## amorphous Ge24As12S24Te40
ML-r²SCAN+rVV10 results
remark: a learned potential made the glass
density ρ: 4.56 g/cc

## a-Se<sub>42</sub>Sc<sub>39</sub>Al<sub>13</sub>As<sub>6</sub>
ML-r²SCAN+rVV10 results
remark: a learned potential made the glass
density ρ: 4.08 g/cc

## amorphous Al37Y34Sc17Ba12 oxide
ML-r²SCAN+rVV10 results
remark: a learned potential made the glass
density ρ: 4.33 g/cc

## amorphous ZnO/In<sub>2</sub>O<sub>3</sub>-doped SnO<sub>2</sub> (8.3 mol% ZnO and 4.2 mol% In<sub>2</sub>O<sub>3</sub>)
ML-r²SCAN+rVV10 results
remark: a learned potential made the glass
density ρ: 6.56 g/cc

## a-Al<sub>2</sub>O<sub>3</sub>-SiO<sub>2</sub> (molar ratio 52.7:47.3)
ML-r²SCAN+rVV10 results
remark: a learned potential made the glass
density ρ: 2.86 g/cc

## amorphous Co<sub>83</sub>P<sub>13</sub>Ga<sub>4</sub> alloy
ML-r2SCAN results
remark: a learned potential made the glass
density ρ: 8.38 g/cc

## a-Al<sub>2</sub>O<sub>3</sub>-MgO (molar ratio 65.3:34.7)
ML-r²SCAN+rVV10 results
remark: a learned potential made the glass
density ρ: 3.07 g/cc

## amorphous Hf92B8 oxide
ML-r²SCAN+rVV10 results
remark: a learned potential made the glass
density ρ: 9.10 g/cc

## amorphous In22Ta30W13Te35
ML-r²SCAN+rVV10 results
remark: a learned potential made the glass
density ρ: 9.84 g/cc

## a-Si<sub>52</sub>Cu<sub>48</sub>
ML-r2SCAN results
remark: a learned potential made the glass
density ρ: 5.37 g/cc

## amorphous Zr38Al38Si13Y11 oxynitride with 12% N
ML-r²SCAN+rVV10 results
remark: a learned potential made the glass
density ρ: 4.32 g/cc

## a-Te<sub>64</sub>As<sub>28</sub>S<sub>5</sub>Ge<sub>3</sub>
ML-r²SCAN+rVV10 results
remark: a learned potential made the glass
density ρ: 5.33 g/cc

## a-Ge<sub>52</sub>Te<sub>19</sub>Se<sub>19</sub>As<sub>10</sub>
ML-r²SCAN+rVV10 results
remark: a learned potential made the glass
density ρ: 5.15 g/cc

## a-Se<sub>71</sub>Sb<sub>24</sub>Sn<sub>5</sub>
ML-r²SCAN+rVV10 results
remark: a learned potential made the glass
density ρ: 5.01 g/cc

## a-HfO<sub>2</sub>-Ta<sub>2</sub>O<sub>5</sub>-Ga<sub>2</sub>O<sub>3</sub>-SiO<sub>2</sub> (molar ratio 78.2:8.6:6.3:6.9)
ML-r²SCAN+rVV10 results
remark: a learned potential made the glass
density ρ: 8.41 g/cc

## amorphous Ti<sub>88</sub>Y<sub>8</sub>P<sub>4</sub> alloy
ML-r2SCAN results
remark: a learned potential made the glass
density ρ: 4.57 g/cc